Estimates for ideal, clean interfaces

| Crystal | Method | Remark | Result |
|---|---|---|---|
| TiSe(10-10)/TaS2(0001) interface | surrogate r2SCAN+rVV10 | - | work of separation (WoS) 0.4 J/m2 |
| Ni3C(01-12)/NbGa3(101) interface | surrogate r2SCAN+rVV10 | - | work of separation (WoS) 4.07 J/m2 |
| TaVO5(100)/SrMg2As2(10-11) interface | surrogate r2SCAN+rVV10 | - | work of separation (WoS) 0.61 J/m2 |
| Pmc21 AlGaN2(100) [wurtzite (11-20)] on R-3c IrF3(01-12) | surrogate r2SCAN+rVV10 | - | work of separation (WoS) 2.58 J/m2 |
| NaCl(001)–Sr(001) interface | surrogate r2SCAN+rVV10 | this method failed a lab check: a work of adhesion's change between two substrates | interfacial cleavage energy 0.2 J/m2 |
| TiAl(101)/Co2Si(001) interface | surrogate r2SCAN+rVV10 | - | work of separation (WoS) 4.23 J/m2 |
| YH2(111)/HfGe2(010) interface | surrogate r2SCAN+rVV10 | - | work of separation (WoS) 2.24 J/m2 |
| Nb(110)/BaNbO3(100) interface | surrogate r2SCAN+rVV10 | - | work of separation (WoS) 2.78 J/m2 |
| MoC(10-11)/VIr3(100) interface | surrogate r2SCAN+rVV10 | - | work of separation (WoS) 5.16 J/m2 |
| Fe(100)/XeF2(101) interface | surrogate r2SCAN+rVV10 | this method failed a lab check: work of separation | work of separation (WoS) 2.96 J/m2 |
| Fm-3m LaTe(100) on Im-3m Ta(100) | surrogate r2SCAN+rVV10 | - | work of separation (WoS) 2.12 J/m2 |
| Nb5N6(10-10)/Nb2Se3(10-1) interface | surrogate r2SCAN+rVV10 | - | work of separation (WoS) 1.63 J/m2 |
| Pr2O2S(01-11)/LaCuOS(102) interface | surrogate r2SCAN+rVV10 | - | work of separation (WoS) 1.01 J/m2 |
| TaB(111)/PdCoO2(01-12) interface | surrogate r2SCAN+rVV10 | - | work of separation (WoS) 3.16 J/m2 |
| Zr5Si3(0001)/Sr2PdO3(001) interface | surrogate r2SCAN+rVV10 | this method failed a lab check: work of separation | work of separation (WoS) 1.92 J/m2 |
| As2S3(010)/tetragonal BaTiO3(100) interface | surrogate r2SCAN+rVV10 | - | work of separation (WoS) 0.48 J/m2 |
| Cr2AlC(0001)/KI(100) interface | surrogate r2SCAN+rVV10 | this method failed a lab check: work of separation | work of separation (WoS) 0.44 J/m2 |
| VB(111)/NiGe(101) interface | surrogate r2SCAN+rVV10 | - | work of separation (WoS) 3.76 J/m2 |
| Cr3Si(111)/Ba4Ta2O9(0001) interface | surrogate r2SCAN+rVV10 | this method failed a lab check: work of separation | work of separation (WoS) 0.95 J/m2 |
| P63/mmc Cd(10-10) on P6/mmm FeSn(0001) | surrogate r2SCAN+rVV10 | - | work of separation (WoS) 1.86 J/m2 |
| LaBi(100)/Zr(0001) interface | surrogate r2SCAN+rVV10 | - | work of separation (WoS) 1.94 J/m2 |
| Fe2B(001)/In2O3(100) interface | surrogate r2SCAN+rVV10 | this method failed a lab check: work of separation | work of separation (WoS) 1.87 J/m2 |
| Ti3InN(100)/Ti2N(110) interface | surrogate r2SCAN+rVV10 | - | work of separation (WoS) 4.13 J/m2 |
| Rb2O(110)/HgF2(110) interface | surrogate r2SCAN+rVV10 | - | work of separation (WoS) 1.94 J/m2 |